Calculated results with some random noise added

Calculations on the first-neighbour pair formed by N occupying one O site and the La vacancy in rhombohedral LaAlO3 (space group R-3c) with approximate HSE06 yield a (+2/+1) level measured from the valence band maximum of 1.48 eV. Calculations on hafnium replacing an aluminum atom paired with zinc replacing an aluminum atom in wurtzite AlN (space group P63mc) with approximate HSE06 yield a (0/-1) level measured from the valence band maximum of 5.22 eV. Calculations on a Si_Sc substitution next to substitutional Si on the Sc sublattice in cubic Sc2O3 (space group Ia-3) with approximate HSE06 (remark: the host may rearrange around Si_Sc–Si_Sc(+4)) yield a transition level above valence band (+4/+3) of 0.69 eV. With approximate HSE06, we obtain for a single Ga atom replacing Ge paired with N occupying one O site at nearest-neighbour distance in rutile GeO2 a position of the -1/-2 level above the VBM of 3.59 eV. With approximate HSE06, we obtain for S on the N site next to a vacant B site in c-BN (remark: S_N–v_B(0) has rearranged away from the named sites) a transition level above valence band (+1/0) of 0.8 eV. With approximate HSE06, we obtain for P substituting for Si adjacent to a vacant Hf site in HfSiO4 (space group I41/amd) (remark: P_Si–v_Hf can rearrange into a lower defect) a thermodynamic charge transition level (-1/-3) from the valence band of 1.79 eV. With approximate HSE06, we obtain for N replacing a Ge atom paired with an extra, interstitial O atom in diamond-cubic Ge (space group Fd-3m) an energy of the +1/0 transition above the valence band top of 0 eV. Calculations on the Ge_Ga-N_i complex in wurtzite GaN (space group P63mc) with approximate HSE06 yield a transition level above valence band (+1/0) of 2.08 eV. Calculations on the Ta_Hf-V_O pair in Hf0.5Zr0.5O2 in hafnia's polar orthorhombic form, with Hf and Zr in alternate (001) planes with approximate HSE06 yield a ε(+1/0) − E_V of 4.92 eV. With approximate HSE06, we obtain for F occupying one O site and the V_Sn defect on neighbouring sites in tetragonal rutile SnO2 (remark: the host may rearrange around F_O–v_Sn(+1); the host may rearrange around F_O–v_Sn(0); F_O–v_Sn can rearrange into a lower defect) a (+1/0) level measured from the valence band maximum of 1.7 eV. With approximate HSE06, we obtain for a nearest-neighbor pair of a vacant molybdenum site and substitutional tungsten on the molybdenum sublattice in bulk 2H-MoS2 a transition level for 0/-1 relative to the VBM of 0.54 eV. With approximate HSE06, we obtain for C replacing an O atom next to Zr in place of one Si atom in α-quartz SiO2 (remark: C_O–Zr_Si(+3) has rearranged away from the named sites; C_O–Zr_Si(+3) may not be converged; C_O–Zr_Si(+2) may not be converged) a transition level above valence band (+3/+2) of 1.24 eV. With approximate HSE06, we obtain for a complex of the V_Ga defect and one S atom in place of a host As atom at nearest-neighbour separation in cubic GaAs a ε(0/-1) referenced to the valence band edge of 0.44 eV. With approximate HSE06, we obtain for tantalum at a zirconium site paired with yttrium at a zirconium site in monoclinic ZrO2 a 0/-1 charge-state transition energy above the VBM of 4.89 eV. With approximate HSE06, we obtain for the nearest-neighbour configuration of C occupying one O site and F occupying one O site in alpha-Al2O3 (space group R-3c) a (+2/+1) level measured from the valence band maximum of 2.65 eV.